Machine-learning estimates, not calculations

crystal & method & remark & work of separation W$_{sep}$ [J/m²] \\
\hline
tetragonal Nb$_5$Se$_4$(110)/tetragonal Y$_2$Ge$_2$O$_7$(001) interface & ML-predicted r2SCAN+rVV10 & this method failed a lab check: work of separation & 0.92 \\
Fm-3m VH2(110) on I4/mmm TiAl3(101) & ML-predicted r2SCAN+rVV10 & - & 2.87 \\
tetragonal Sn(101)/hexagonal Ru(0001) interface & ML-predicted r2SCAN+rVV10 & - & 3.1 \\
cubic Li$_2$Se(111)/rhombohedral YOF(0001) interface & ML-predicted r2SCAN+rVV10 & - & 0.31 \\